Estimates for ideal, clean interfaces

Q: What does estimated r2SCAN+rVV10 give for Pm-3m ScRh3(100) on Fm-3m Au(111)?
A: The work of separation is 3.27 J/m².

Q: What does estimated r2SCAN+rVV10 give for InP(110) with a rhombohedral CuAlO2(01-12) overlayer?
A: The work of separation is 0.83 J/m².

Q: What does estimated r2SCAN+rVV10 give for Ru7B3(0001) with a PtCoO2(0001) overlayer?
A: The work of separation is 5.62 J/m².

Q: What does estimated r2SCAN+rVV10 give for AlB2(10-12) with a CoSi(100) overlayer?
A: The work of separation is 3 J/m².

Q: What does estimated r2SCAN+rVV10 give for Amm2 BaTiO3(010) on P-3m1 SrMg2As2(0001)?
A: The work of separation is 1 J/m².

Q: What does estimated r2SCAN+rVV10 give for CuGaS2(110) with a RuAl(110) overlayer (remark: this method failed a lab check: work of separation)?
A: The work of separation is 2.16 J/m².

Q: What does estimated r2SCAN+rVV10 give for PtIn2(111) with a ZrTe3(001) overlayer?
A: The work of separation is 0.65 J/m².

Task: estimate the estimated r2SCAN+rVV10 result for NbFeSb(110) with a CuAl(001) overlayer (remark: this method failed a lab check: work of separation).
Answer: work of separation 2.61 J/m²

Task: estimate the estimated r2SCAN+rVV10 result for Zr5Te4(100) with a HfRu(100) overlayer.
Answer: work of separation 2.73 J/m²

Q: What does estimated r2SCAN+rVV10 give for Ca3BiN(100) with a Li(100) overlayer (remark: this method failed a lab check: work of separation)?
A: The work of separation is 1.12 J/m².

Q: What does estimated r2SCAN+rVV10 give for InS(100) with a ScRh3(100) overlayer (remark: this method failed a lab check: work of separation)?
A: The work of separation is 2.31 J/m².

Q: What does estimated r2SCAN+rVV10 give for V2O5(001) with a LuVO4(100) overlayer?
A: The work of separation is 0.64 J/m².

Q: What does estimated r2SCAN+rVV10 give for tetragonal BaTiO3(110) with a LaRhO3(001) overlayer?
A: The work of separation is 2.91 J/m².

Task: estimate the estimated r2SCAN+rVV10 result for P6/mmm ThIr5(10-10) on I41/a SrZnF4(101) (remark: this method failed a lab check: work of separation).
Answer: work of separation 1.99 J/m²

Q: What does estimated r2SCAN+rVV10 give for KLaO2(10-14) with a GeSb2Te4(0001) overlayer?
A: The work of separation is 0.37 J/m².

Q: What does estimated r2SCAN+rVV10 give for Pm-3m CuAu3(110) on P4132 Ta3Al2C(110)?
A: The work of separation is 4.1 J/m².